# A fitted model's guesses for real and hypothetical materials

orthorhombic LaYO₃ (110) on a monoclinic MgWO₄ (010) substrate was studied in ML-r²SCAN+rVV10 (remark: this method failed a lab check), where its work per unit area to separate the interface into two free surfaces equals 1.17 J/m2.

Within ML-r²SCAN+rVV10, body-centered tetragonal In (110) on a rhombohedral BiAlO₃ (112̄0) substrate (remark: this method failed a lab check) is found to have a work per unit area to separate the interface into two free surfaces of 0.99 J/m2.

fcc Pt (110) on a trigonal HfSe₂ (0001) substrate was studied in ML-r²SCAN+rVV10 (remark: this method failed a lab check), where its work per unit area to separate the interface into two free surfaces equals 1.23 J/m2.

Within ML-r²SCAN+rVV10, L12 NbRh₃ (111) on an α-BaCu₂S₂ (001) substrate (remark: this method failed a lab check) is found to have a work per unit area to separate the interface into two free surfaces of 2.85 J/m2.

P6/mmm LaCu2(10-10) on I41/amd Sn(110) was studied in ML-r²SCAN+rVV10 (remark: this method failed a lab check), where its work per unit area to separate the interface into two free surfaces equals 2.37 J/m2.

Within ML-r²SCAN+rVV10, tetragonal Zr₂Si (001) on a monoclinic Cu₂GeS₃ (010) substrate (remark: this method failed a lab check) is found to have a work per unit area to separate the interface into two free surfaces of 3.24 J/m2.

cubic Co₂MnSi (110) on a tetragonal Bi₂O₂Se (101) substrate was studied in ML-r²SCAN+rVV10 (remark: this method failed a lab check), where its work per unit area to separate the interface into two free surfaces equals 1.23 J/m2.

Within ML-r²SCAN+rVV10, Pnma SrSnO3(010) on I4/mmm NbPd3(001) (remark: this method failed a lab check) is found to have a work per unit area to separate the interface into two free surfaces of 3.76 J/m2.

Within ML-r²SCAN+rVV10, P-42m AgIn5Se8(001) on F-43m NbRuSb(110) (remark: this method failed a lab check) is found to have a work per unit area to separate the interface into two free surfaces of 1.49 J/m2.

cubic CsCl (110) on a tetragonal CrO₂ (100) substrate was studied in ML-r²SCAN+rVV10 (remark: this method failed a lab check), where its work per unit area to separate the interface into two free surfaces equals 0.37 J/m2.

orthorhombic Ag₂SeO₄ (011) on a tetragonal Ga₂AsP (100) [zincblende (110)] substrate was studied in ML-r²SCAN+rVV10 (remark: this method failed a lab check), where its work per unit area to separate the interface into two free surfaces equals 1.19 J/m2.

Within ML-r²SCAN+rVV10, Pm-3m ScAl3(111) on I4/mmm La2O2Te(101) (remark: this method failed a lab check) is found to have a work per unit area to separate the interface into two free surfaces of 0.73 J/m2.

cubic RhSi (110) on a cubic ScB₁₂ (111) substrate was studied in ML-r²SCAN+rVV10 (remark: this method failed a lab check), where its work per unit area to separate the interface into two free surfaces equals 3.61 J/m2.

Within ML-r²SCAN+rVV10, hexagonal Ta₅N₆ (0001) on a tetragonal InGaP₂ (112) [zincblende (110)] substrate (remark: this method failed a lab check) is found to have a work per unit area to separate the interface into two free surfaces of 2.01 J/m2.

orthorhombic SnS (100) on an α-CdP₂ (100) substrate, fit 2 was studied in ML-r²SCAN+rVV10 (remark: this method failed a lab check), where its work per unit area to separate the interface into two free surfaces equals 0.49 J/m2.

Within ML-r²SCAN+rVV10, cubic GeTe (100) on a fcc Au (111) substrate, fit 2 (remark: this method failed a lab check) is found to have a work per unit area to separate the interface into two free surfaces of 1.24 J/m2.

Within ML-r²SCAN+rVV10, cubic ZrO₂ (110) on a monoclinic Ba₃As₁₄ (010) substrate (remark: this method failed a lab check) is found to have a work per unit area to separate the interface into two free surfaces of 0.64 J/m2.

orthorhombic AlTaO₄ (010) on a Zr₂S₃ (011̄2) [R3̄c] substrate, fit 2 was studied in ML-r²SCAN+rVV10 (remark: this method failed a lab check), where its work per unit area to separate the interface into two free surfaces equals 1.26 J/m2.

rhombohedral Ba₃Nb₂O₈ (011̄2) on an orthorhombic Bi₂GeO₅ (100) substrate was studied in ML-r²SCAN+rVV10 (remark: this method failed a lab check), where its work per unit area to separate the interface into two free surfaces equals 1.12 J/m2.

cubic InSb (100) on a SiO₂ (101) [I4̄2d] substrate, fit 2 was studied in ML-r²SCAN+rVV10 (remark: this method failed a lab check), where its work per unit area to separate the interface into two free surfaces equals 1.52 J/m2.

rhombohedral Bi₂Te₃ (0001) on a hexagonal MnTe (101̄2) substrate was studied in ML-r²SCAN+rVV10 (remark: this method failed a lab check), where its work per unit area to separate the interface into two free surfaces equals 0.33 J/m2.

Within ML-r²SCAN+rVV10, rhombohedral KErS₂ (101̄4) on a tetragonal PtS (100) substrate (remark: this method failed a lab check) is found to have a work per unit area to separate the interface into two free surfaces of 1.16 J/m2.

Within ML-r²SCAN+rVV10, bcc V (110) on a cubic BaSnO₃ (100) substrate (remark: this method failed a lab check) is found to have a work per unit area to separate the interface into two free surfaces of 3.66 J/m2.

cubic FeSi (100) on a C49 ZrSi₂ (021) substrate, fit 2 was studied in ML-r²SCAN+rVV10 (remark: this method failed a lab check), where its work per unit area to separate the interface into two free surfaces equals 3.27 J/m2.